LaGaO3(001) [Pnma] on Bi2Te3(0001) [R-3m] was studied in ML-r2SCAN+rVV10 (remark: this method failed a lab check), where its work of separation equals 0.4 J m-2. Within ML-r2SCAN+rVV10, NbSb2(001) [C2/m] on GaAs(111)A [F-43m], lattice match 2 (remark: this method failed a lab check) is found to have a work of separation of 1.9 J m-2. HoRh(110) [Pm-3m] on Lu2O3(100) [Ia-3] was studied in ML-r2SCAN+rVV10 (remark: this method failed a lab check), where its work of separation equals 2.0 J m-2. Within ML-r2SCAN+rVV10, PbS(100) [Fm-3m] on Zn3P2(001) [P42/nmc] (remark: this method failed a lab check) is found to have a work of separation of 0.7 J m-2. Within ML-r2SCAN+rVV10, NiB(010) [Cmcm] on CsHgF3(110) [Pm-3m] (remark: this method failed a lab check) is found to have a work of separation of 1.1 J m-2. I41/amd Mo2N(001) on I4/mmm Ba2SnO4(001) was studied in ML-r2SCAN+rVV10 (remark: this method failed a lab check), where its work of separation equals 1.1 J m-2. P42/mnm MgF2(110) on Fm-3m Mg2Si(111) was studied in ML-r2SCAN+rVV10 (remark: this method failed a lab check), where its work of separation equals 0.5 J m-2. BeSe(100) [F-43m] on Rh(111) [Fm-3m] was studied in ML-r2SCAN+rVV10 (remark: this method failed a lab check), where its work of separation equals 2.2 J m-2.